Predictions of a model fitted to DFT for real and hypothetical materials

Calculations on NiCo8S8 pentlandite with ML-DFT-r2SCAN yield a hydrostatic bulk modulus of 109 GPa.

With ML-r²SCAN with HSE06 band edges, we obtain for a vacancy on the Pd sublattice in P4PdSe2O15 in Ima2 (Δμ at the growth limit of lowest defect ΔHf) (remark: further charges may be stable) a formation energy with Fermi level at valence band top (charge +2) of 2.50 eV.

With ML-DFT-r2SCAN, we obtain for Nd2Sc17 in P2/m a reflectance (550 nm) of 53.6 %.

Calculations on ScBr2Cl in C2/m with ML-r²SCAN+rVV10 shifted to the HSE06 gap yield an onset of direct absorption at 1 per μm of 4.51 eV.

With ML-DFT-PBEsol, we obtain for LaTe2O in Cmcm a net moment of 0.000 μB/atom.

Calculations on Mn3BeFe3Si (manganese beryllium iron silicide) in C222 with ML-DFT-r2SCAN yield a unscreened plasma energy of free electrons of 2.50 eV.

With ML-r²SCAN+rVV10, we obtain for Cu2CdSiS4 in Pnma a widest phonon gap of 112 cm-1.

With ML-r²SCAN+rVV10, we obtain for amorphous As22Ga31Se47 (remark: a learned potential made the glass) a mean bond length of 2.452 Å.

Calculations on CsKCl2 (cesium potassium chloride) in C2/c with ML-r²SCAN+rVV10 and r²SCAN yield a highest polar longitudinal frequency of 195 cm-1.

Calculations on BaLaNaTe2S in Cmcm with ML-r²SCAN+rVV10 yield a hole mass (along c) of 1.21 m_e.

Calculations on RbZnCl3 (rubidium zinc chloride) in Cmcm with ML-r²SCAN+rVV10 and r²SCAN yield a strongest infrared line of 225 cm-1.

With ML-r²SCAN and r²SCAN+rVV10, we obtain for HgGa2S4 (mercury gallium sulfide) in I-4 a highest polar longitudinal frequency of 385 cm-1.

With ML-r²SCAN+rVV10, we obtain for Y2Hf6CoGeTe9 in I-4m2 a spin polarisation at Fermi level of -9 %.

Calculations on R-3m B(11-20) on R-3 Zn2SiO4(11-20) with ML-r²SCAN+rVV10 with HSE06 band edges yield a conduction offset (film less substrate) of 0.90 eV.

With ML-DFT-r2SCAN, we obtain for PaGe2 (protactinium germanide) in Cmmm a transverse sound speed of 2.50 km/s.

Calculations on BaRhTeO6 in P312 with ML-r²SCAN+U and HSE06 yield an electronic polarisability of 16.5 Å³ per formula unit.

Calculations on Sc3Co2La5N10 (scandium cobalt lanthanum nitride) in P-1 with ML-DFT-r2SCAN yield a magnetisation of 0.002 T.

Calculations on Fm-3m K2O(110) on Pnma Ca2Ge(011) with ML-r²SCAN+rVV10 yield an interface dipole of -2.12 eV.

With ML-DFT-r2SCAN, we obtain for CrMnB3 in Cmcm a log moment slope with log volume of 2.26.

With ML-r²SCAN+U and HSE06, we obtain for Li3Co5Sn2O10 (lithium cobalt tin oxide) in I-42d an elastic constant (C13) of 106 GPa.

Calculations on Fe6C3O2V in C2/m with ML-DFT-r2SCAN yield an absorption of a small sphere in water (400 to 700 nm) of 15.1 μm²/μm³.

Calculations on Na4Yb(BO3)2 in Pnnm with ML-DFT-r2SCAN yield a cohesive energy with spin-orbit coupling of 5.10 eV/atom.

Calculations on La2Cu2O5 (lanthanum copper oxide) in R-3m with ML-r²SCAN+rVV10 yield a magnetisation of 0.003 T.

Calculations on Cs2GeP2 in Ibam with ML-r²SCAN+rVV10 yield an electron density of states mass of 2.45 m_e.

With ML-DFT-r2SCAN, we obtain for intermetallic IrPd2Cu5 in I4/mmm a reflectance (633 nm) of 66.3 %.

Calculations on intermetallic Ti8Fe7Co5 in P4/mmm with ML-DFT-r2SCAN yield a size of the spin polarisation at Fermi level of 27.3 %.

With ML-DD-r²SCANH with spin-orbit coupling, we obtain for SrCu2SiSe4 in R3m an excess of the least direct gap over the band gap by DD-r2SCANH of 0.001 eV.

Calculations on Zn4Be3Si3O12Te in P-43n with ML-DFT-r2SCAN yield a Debye temperature of the mean phonon frequency of 915 K.

With ML-DFT-r2SCAN, we obtain for HgMnCoTe4 (mercury manganese cobalt telluride) in Imma a spin polarisation at Fermi level of 79 %.

With ML-DFT-r2SCAN, we obtain for Nb2PO3F7 in P21/c an elastic constant (C44) of 14.9 GPa.

Calculations on Li2NiCoO4 in P2/m with ML-r²SCAN+U yield a volume of 8.28 Å³/atom.

Calculations on intermetallic CsKCa2Bi2 in P4mm with ML-r²SCAN + SOC yield a conduction spin splitting coefficient α of 0.1482 eV Å.